Values estimated by a neural network for materials that may not exist.

According to ML-r2SCAN with HSE06 band edges, O_S in monoclinic Ag2ZnSiS4 (C2/c) (at the allowed chemical potentials that minimize its formation energy) (remark: further charges may be stable) has a formation energy with the Fermi level at midgap of 0.9 eV.
According to an ML model of the study of a defect (r2SCAN, against HSE06's band edges), I_i in tetragonal AgZn2AlTe4 (I-4) (remark: further charges may be stable) has a defect formation energy at mid-gap under the most favorable growth conditions of 3.1 eV.
According to ML-r2SCAN+rVV10 with HSE06 band edges, Br on Se's site in CdBe3Se4 (P-4m2) (in the growth that favours it most) (remark: further charges may be stable) has a formation energy with the Fermi level at midgap of 0.9 eV.
According to ML-r2SCAN with HSE06 band edges, Y on Ca's site in Ca2Y2O5 (P-1) (in the growth that favours it most) (remark: further charges may be stable) has a formation energy with the Fermi level at midgap of -1.5 eV.
According to ML-r2SCAN with HSE06 band edges, Vac_Mg in rhombohedral La2MgTiO6 (R-3) (at the allowed chemical potentials that minimize its formation energy) (remark: further charges may be stable) has a formation energy with the Fermi level at midgap of 0.7 eV.
At the ML model of the study of a defect (r2SCAN, against HSE06's band edges) level, Mg_Al in monoclinic InAl3N4 (Cm) (remark: further charges may be stable) shows a defect formation energy at mid-gap under the most favorable growth conditions of 0.4 eV.
At the ML model of the study of a defect (r2SCAN, against HSE06's band edges) level, interstitial Ag in HfTiO4 (P-1) (remark: further charges may be stable) shows a defect formation energy at mid-gap under the most favorable growth conditions of 4.2 eV.
According to ML-r2SCAN with HSE06 band edges, I_i in tetragonal KHF2 (I4/mcm) (at the allowed chemical potentials that minimize its formation energy) (remark: further charges may be stable) has a formation energy with the Fermi level at midgap of 4.6 eV.
At the ML-r2SCAN with HSE06 band edges level, Cl_O in tetragonal Ba2HfTiO6 (P4mm) (at the allowed chemical potentials that minimize its formation energy) (remark: further charges may be stable) shows a formation energy with the Fermi level at midgap of 0.7 eV.
At the ML-r2SCAN with HSE06 band edges level, Li_Mg in triclinic Mg2V2O7 (at the allowed chemical potentials that minimize its formation energy) (remark: further charges may be stable) shows a formation energy with the Fermi level at midgap of 0.9 eV.
According to ML-r2SCAN with HSE06 band edges, Ag_i in orthorhombic CdZnO2 (Pna2_1) (at the allowed chemical potentials that minimize its formation energy) (remark: further charges may be stable) has a formation energy with the Fermi level at midgap of 1.4 eV.
At the ML-r2SCAN with HSE06 band edges level, Cl_S in orthorhombic LaPS (Pnma) (at the allowed chemical potentials that minimize its formation energy) (remark: further charges may be stable) shows a formation energy with the Fermi level at midgap of -0.3 eV.
At the ML-r2SCAN+rVV10 with HSE06 band edges level, Vac_Au in orthorhombic BaLaAuSeS2 (Cmcm) (at the allowed chemical potentials that minimize its formation energy) (remark: further charges may be stable) shows a formation energy with the Fermi level at midgap of 0.0 eV.
According to ML-r2SCAN+rVV10 with HSE06 band edges, Vac_Se in orthorhombic Fr2Mg2Zn3SiSe8 (Fddd) (at the allowed chemical potentials that minimize its formation energy) (remark: further charges may be stable) has a formation energy with the Fermi level at midgap of 1.9 eV.
At the ML-r2SCAN with HSE06 band edges level, Cu on Zr's site in Zr2CoIrSb2 (Pm) (in the growth that favours it most) (remark: further charges may be stable) shows a formation energy with the Fermi level at midgap of 1.7 eV.
According to ML-r2SCAN+rVV10 with HSE06 band edges, Ba on Rb's site in RbKYb2P2 (P4mm) (in the growth that favours it most) (remark: further charges may be stable) has a formation energy with the Fermi level at midgap of 0.2 eV.
According to ML-r2SCAN+rVV10 with HSE06 band edges, Pm on Na's site in CsNaTe (P4/nmm) (in the growth that favours it most) (remark: further charges may be stable) has a formation energy with the Fermi level at midgap of 0.0 eV.
According to ML-r2SCAN with HSE06 band edges, P on Si's site in Mg2SiO4 (Pnma) (in the growth that favours it most) (remark: further charges may be stable) has a formation energy with the Fermi level at midgap of -0.3 eV.
At the ML-r2SCAN with HSE06 band edges level, S_P in orthorhombic HgPbP14 (Pnma) (at the allowed chemical potentials that minimize its formation energy) (remark: further charges may be stable) shows a formation energy with the Fermi level at midgap of 0.8 eV.
According to ML-r2SCAN with HSE06 band edges, Ta_Y in orthorhombic YTa3O9 (Pnma) (at the allowed chemical potentials that minimize its formation energy) (remark: further charges may be stable) has a formation energy with the Fermi level at midgap of -1.9 eV.
At the ML-r2SCAN with HSE06 band edges level, Vac_Sr in rhombohedral Sr2ZnWO6 (R32) (at the allowed chemical potentials that minimize its formation energy) (remark: further charges may be stable) shows a formation energy with the Fermi level at midgap of 1.3 eV.
According to an ML model of the study of a defect (r2SCAN+rVV10, against HSE06's band edges, with one trapped carrier's self-interaction removed), Be_Al in orthorhombic AlTeI (Pmn2_1) (remark: further charges may be stable) has a defect formation energy at mid-gap under the most favorable growth conditions of 0.3 eV.
According to an ML model of the study of a defect (r2SCAN, against HSE06's band edges), Mg on Cu's site in Cs3CuSi4 (P-4m2) (remark: further charges may be stable) has a defect formation energy at mid-gap under the most favorable growth conditions of 1.0 eV.
According to ML-r2SCAN with HSE06 band edges, Zr_Sr in monoclinic Sr2WO5 (C2/c) (at the allowed chemical potentials that minimize its formation energy) (remark: further charges may be stable) has a formation energy with the Fermi level at midgap of -1.8 eV.
According to an ML model of the study of a defect (r2SCAN, against HSE06's band edges, with one trapped carrier's self-interaction removed), H_C in monoclinic Cu(CO)(HSO4) (P2_1/c) (remark: further charges may be stable) has a defect formation energy at mid-gap under the most favorable growth conditions of 0.6 eV.
According to ML-r2SCAN with HSE06 band edges, Sr vacancy in Sr4Bi2O7 (P21/c) (in the growth that favours it most) (remark: further charges may be stable) has a formation energy with the Fermi level at midgap of 1.7 eV.
At the ML-r2SCAN with HSE06 band edges level, Sn on In's site in Li3InRh2O6 (C2/m) (in the growth that favours it most) (remark: further charges may be stable) shows a formation energy with the Fermi level at midgap of 0.7 eV.
At the ML-r2SCAN with HSE06 band edges level, Vac_Mg in orthorhombic K2MgO2 (Pbcn) (at the allowed chemical potentials that minimize its formation energy) (remark: further charges may be stable) shows a formation energy with the Fermi level at midgap of 1.3 eV.
According to ML-r2SCAN with HSE06 band edges, V on Ca's site in Ca3ZrSi2O9 (P21/c) (in the growth that favours it most) (remark: further charges may be stable) has a formation energy with the Fermi level at midgap of 0.7 eV.
At the ML model of the study of a defect (r2SCAN, against HSE06's band edges) level, F_i in tetragonal Sc2Si2O7 (P4_32_12) (remark: further charges may be stable) shows a defect formation energy at mid-gap under the most favorable growth conditions of 1.8 eV.
According to ML-r2SCAN with HSE06 band edges, N_Ga in orthorhombic Ga2ScN3 (Imm2) (at the allowed chemical potentials that minimize its formation energy) (remark: further charges may be stable) has a formation energy with the Fermi level at midgap of 7.5 eV.
According to ML-r2SCAN+rVV10 with HSE06 band edges, I_Te in monoclinic AgZnInTe3 (Cm) (at the allowed chemical potentials that minimize its formation energy) (remark: further charges may be stable) has a formation energy with the Fermi level at midgap of 0.9 eV.